| Crystal | Space group | Functional | Remark | Result |
|---|---|---|---|---|
| orthorhombic K2 Sn1 Te2(1 1 0) | Ibam | ML-r2SCAN+rVV10 | - | surface energy per unit area 0.23 J m⁻² |
| orthorhombic Dy1 La1 O3 | Pnma | ML-PBEsol+U | - | optical permittivity ε_opt 4.62 |
| Ca2YAgAsBr5 | R-3m | ML-r2SCAN+rVV10 | - | hole effective mass mh* 0.88 m₀ |
| film of yttrium phosphide (100) on barium bromide (100) | - | ML-r2SCAN+rVV10 with HSE06 band edges | this method failed a lab check | Schottky barrier Φn 1.83 eV |
| trigonal As4 Ca2 Cu2 Sr3 | P-3m1 | ML-DFT-r2SCAN | - | me* 0.79 m₀ |
| cubic Hg1 Ir1 O6 Ra2 | Fm-3m | ML-DFT-HSE06 | - | predicted energy band gap 1.53 eV |
| Zr3Co2Au3 | P-62m | ML-DFT-r2SCAN | - | bulk modulus B 149 GPa |
| MgO2H2(0001)/yttrium scandate (100) heterointerface, lattice match 2 | - | ML-r2SCAN+rVV10 with HSE06 band edges | - | valence band step from YScO3 to MgO2H2 -0.47 eV |